Properties predicted by machine learning (not first-principles results):

Q: What does ML-r2SCAN+U give for Cu$_3$CdSi$_4$O$_{12}$ [Im-3, cubic] (remark: without LO-TO splitting)?
A: The top zone-centre optical mode is 827 1/cm.

Q: What does ML-r2SCAN+rVV10 give for In$_2$Ge$_2$O$_7$ (010)/rhombohedral Al$_2$O$_3$ (0001) (remark: this method failed a lab check)?
A: The interfacial work of separation is 2.18 J/m².

Task: estimate the ML-r2SCAN+rVV10 with HSE06 band edges result for ferroelectric orthorhombic ZrO$_2$ (100) covered by BiSe$_2$ (100).
Answer: valence band offset ΔE$_v$ (positive if lower in ZrO$_2$) 2.88 eV

Q: What does ML-r2SCAN meta-GGA give for Pd$_3$Mn$_5$Au$_3$ [Cm, monoclinic]?
A: The plasma frequency ω$_p$ is 3.39 eV.

Q: What does ML-r2SCAN meta-GGA give for an amorphous SiO$_2$–HfO$_2$ dielectric stack incorporating a layer of Sc–Pr–O with cation fractions of 75% Sc and 25% Pr (remark: a learned potential made the glass; this method failed a lab check; the HfO2 is largely crystalline)?
A: The V$_t$ shift is -0.268 V.

Task: estimate the ML-r2SCAN meta-GGA result for Eu$_{14}$In$_2$GaFe [P2$_1$2$_1$2$_1$, orthorhombic].
Answer: predicted E$_g$ 0.00 eV

Task: estimate the ML-r2SCAN with HSE06 band edges result for a Ni substitutional on Li in Li$_3$AsO$_4$ [P-6m2, hexagonal] (under the most favorable growth conditions for the defect) (remark: further charges may be stable).
Answer: defect formation energy at mid-gap 0.90 eV

Task: estimate the ML-r2SCAN+rVV10 result for monolayer BiOI on NbC(100).
Answer: work of adhesion W$_{adh}$ for rigid separation 0.46 J/m²

Task: estimate the ML-r2SCAN+rVV10 result for 1L-PbI$_2$ supported on Re (0001).
Answer: work of adhesion W$_{adh}$ for rigid separation 0.68 J/m²

Q: What does an ML model of the study of adsorption in HSE06 (starting from r2SCAN's structures) give for the (0001) facet of Pt$_8$SiS$_7$ [R3m, rhombohedral]?
A: The energy of hydrogen adsorption with the Heyd–Scuseria–Ernzerhof (HSE06) functional is -0.53 eV.

Task: estimate the ML model of a dielectric-dependent hybrid with spin–orbit coupling result for a La$_{0.5}$Y$_{0.5}$ScO$_3$/Ba$_{0.5}$Ca$_{0.5}$HfO$_3$ heterostructure, strained to BaTiO$_3$ (001) (remark: this method failed a lab check).
Answer: valence band offset ΔE$_v$ (positive if lower in Ba$_{0.5}$Ca$_{0.5}$HfO$_3$) 0.56 eV

Q: What does ML-r2SCAN+rVV10 give for amorphous Zn48Fe27Ge25 oxide (remark: a learned potential made the glass)?
A: The density ρ is 5.11 g/cm^3.

Q: What does ML-r2SCAN with hybrid band edges give for the amorphous Ta$_{0.7}$Dy$_{0.3}$O$_{2.2}$/GaN insulator-semiconductor interface (remark: a learned potential made the glass; this method failed a lab check; 4f levels left out)?
A: The conduction band offset (Ta$_{0.7}$Dy$_{0.3}$O$_{2.2}$ minus GaN) is 1.51 eV.

Task: estimate the ML-r2SCAN+rVV10 result for Ru (0001)/Nb$_2$C (01−11) (remark: this method failed a lab check).
Answer: interfacial work of separation 4.68 J/m²

Q: What does ML-r2SCAN+rVV10 give for Rb$_3$MnGe$_2$Cl$_9$ [P-3m1, trigonal]?
A: The electron effective mass is 0.47 mₑ.

Q: What does ML-r2SCAN meta-GGA give for Li$_2$Se [Fm-3m, cubic]?
A: The electronic dielectric constant is 4.00.